CdFe2Te4 [Pmn21] | ML-r2SCAN meta-GGA | bulk modulus B_0 22.8 GPa
LiBe4As3 [#107] | ML-r2SCAN meta-GGA | bulk modulus B_0 71 GPa
MnSi6Al5 [#65] | ML-r2SCAN meta-GGA | bulk modulus B_0 102 GPa
Ga2Sn6SbPt9 [#166] | ML-r2SCAN meta-GGA | bulk modulus B_0 137 GPa
LaCdSb [#129] | ML-r²SCAN+rVV10 | bulk modulus B_0 57 GPa
Ba2Sc3W5Si5 [#187] | ML-r2SCAN meta-GGA | bulk modulus B_0 91 GPa
La8Nb7CrGe8 [#129] | ML-r2SCAN meta-GGA | bulk modulus B_0 77 GPa
CaTi7Cu4Ru4 [P2/m] | ML-r2SCAN meta-GGA | bulk modulus B_0 132 GPa
Ta2In3Mg [#220] | ML-r2SCAN meta-GGA | bulk modulus B_0 107 GPa
Mg2HfO4 [#81] | ML-r2SCAN meta-GGA | bulk modulus B_0 150 GPa
PtThB4C2 [R-3m] | ML-r2SCAN meta-GGA | bulk modulus B_0 215 GPa
RhPd14Sb [Amm2] | ML-r2SCAN meta-GGA | bulk modulus B_0 178 GPa
Sr7CaCd8Ge38 [#39] | ML-r2SCAN meta-GGA | bulk modulus B_0 57 GPa
Mg3YCu8 [R3m] | ML-r2SCAN meta-GGA | bulk modulus B_0 102 GPa
Gd3Al3Ge2Pd3W2 [#139] | ML-r2SCAN meta-GGA | bulk modulus B_0 126 GPa
Fr3HTe2 [C2/m] | ML-r²SCAN+rVV10 | bulk modulus B_0 10.7 GPa
Ni2O3 [P-3m1] | ML-r2SCAN meta-GGA | bulk modulus B_0 111 GPa
Ta3AgSi [#100] | ML-r2SCAN meta-GGA | bulk modulus B_0 191 GPa
Ga3RuO6 [R32] | ML-r2SCAN meta-GGA | bulk modulus B_0 234 GPa
YAg2InO4 [#1] | ML-r2SCAN meta-GGA | bulk modulus B_0 114 GPa
CuFe2Se2S [#59] | ML-r2SCAN meta-GGA | bulk modulus B_0 41.7 GPa
KBi5S8 [#8] | ML-r²SCAN+rVV10 | bulk modulus B_0 33.5 GPa
Ti14W4N4Ta17 [#166] | ML-r2SCAN meta-GGA | bulk modulus B_0 194 GPa
ScNb3O9 [#11] | ML-r2SCAN meta-GGA | bulk modulus B_0 110 GPa